ML estimates for materials that may not exist:

Compound & Symmetry & Functional & High-frequency dielectric constant \\
\hline
Ta$_2$O$_5$ & C2/m & ML-r²SCAN0 & 3.98 \\